To the reader: each result here is what a machine-learned model estimates the named functional would give, not a calculation or measurement. Some random noise has been added.

Method: ML-estimated HSE06; property: pairwise binding energy; structure: the Na interstitial immediately neighbouring an empty Si lattice site in SiGe (F-43m) (remark: all defects neutral); value: 2.2 eV.
Result for a complex of one vacancy and three Se on adjoining lattice sites in germanium after capturing Ru at an interstitial site, ML-estimated HSE06 level, incremental binding energy (separate cluster and interstitial minus the combined complex, all neutral): 2.0 eV.
The complex binding energy (sum of the two neutral formation energies minus that of the neutral pair) for the 1NN complex of the Au-on-Ge substitution with Cu at a site normally held by Si in SiGe (F-43m), according to ML-estimated HSE06, is about 1.1 eV.
Density functional theory with ML-estimated HSE06 puts the incremental interstitial binding energy for the Na interstitial held at a vacancy whose nearest neighbours include three Ge in silicon (remark: all defects neutral) at 2.4 eV.
Our ML-estimated HSE06 estimate of the pairwise binding energy for one F atom in place of a host Si atom next to O at an interstitial site in SiGe, ordered as zinc blende (the real alloy is random) (remark: all defects neutral) is 2.11 eV.
In this work, the binding energy for the nearest-neighbour configuration of the Ag_Ge substitutional defect and substitutional Ba on the Ge site in SiGe (F-43m) (remark: all defects neutral) at the ML-estimated HSE06 level is 1.1 eV.
Within ML-estimated HSE06, the interstitial detachment energy (cost of moving the added interstitial far from the cluster, all species neutral) for the defect in silicon made by adding one Pt atom in an interstitial position to a complex of one vacancy and two Ga on adjoining lattice sites comes to 4.20 eV.
The ML-estimated HSE06 data give the complex binding energy (sum of the two neutral formation energies minus that of the neutral pair) for Ru on the Si sublattice next to the Sc_Si substitutional defect in SiGe, ordered as zinc blende (the real alloy is random) as 0.54 eV.
For a system consisting of an extra Fe atom between lattice sites and Mn at an interstitial site on neighbouring sites in Si (Fd-3m) (remark: all defects neutral), the ML-estimated HSE06 binding energy is about 1.5 eV.
Entry for a defect pair in SiGe, ordered as zinc blende (the real alloy is random) with substitutional Pt on the Si site next to the Cr-on-Si substitution: ML-estimated HSE06 pair binding energy (neutral charge states, negative if unbound) = about 0.6 eV.
The ML-estimated HSE06 data give the attachment energy (one extra neutral interstitial joining a neutral cluster, positive if bound) for an interstitial Ag atom added to the vacancy-dopant cluster Se4V in silicon as 1.9 eV.
If ML-estimated HSE06 is used for a single Au interstitial trapped by the dopant-decorated vacancy N3V in silicon (remark: all defects neutral), the resulting interstitial-to-cluster binding energy is 3.4 eV.
Next is the first-neighbour pair formed by the Na-on-Si substitution and a single Ga atom replacing Si in SiGe, ordered as zinc blende (the real alloy is random), where ML-estimated HSE06 puts the pair stabilization energy (energy saved by combining two neutral defects into a neutral complex) at 0.5 eV.
The ML-estimated HSE06 data give the association energy (energy released on pairing, with all species neutral) for an extra Ru atom between lattice sites adjacent to the N-on-Si substitution in silicon as 2.1 eV.
Result for a single Cr interstitial directly beside a single Li interstitial in Si, ML-estimated HSE06 level, binding energy (cost of moving the two defects far apart, all species neutral): 0.8 eV.
The entry for the nearest-neighbour configuration of Be at a site normally held by Ge and an extra Co atom between lattice sites in SiGe, ordered as zinc blende (the real alloy is random) (remark: all defects neutral) records the ML-estimated HSE06 pair binding energy as 1.92 eV.
